Estimates, from a fitted model

ML-estimated volume per atom [Å³/atom]
MgAg24N2F20 (P-1), 15.1
Cs2LiFeF6, 16.5
Cs2TlTiF6, 20
InLu2Ni2, 19.2
TiBiClO3, 15.7
SrW3O8, 12.7
Na2Pd3O4, 12.4
La3MgBi5, 31
CdH4C3SBrAs3, 17.4
BaScMn2O6, 11.3
Cs4Rb2Ag10S10Ge, 27
KCrPO4H, 12.7
MgNi(SeCN)4, 21
S3WO2, 19.9
Cs3BiF6, 25
Ba5As3BrO12, 17.9
Cs2F7Nb, 19.4
Cs2ReI6, 42
LaTiP6H5Br4O2, 20
Ca3CoReO6, 12.2
praseodymium diphosphide (PrP2), 22
Sm2Mo3H2Se2S17, 22
Pr0.01Sm0.99FeO3, 11.6
YEuO3, 14.5
TeH8Cl6O2, 16.2
Al0.61CuB0.39O2, 10.1
KHfF5, 14.5
Nd2Te4SO14, 15.0
CsKO, 26
La3Mn6V3Zn2O23, 12.4
FeAg4Ru2C6Br6O8 (P2_1/c), 21
H10C3SNCl, 10.1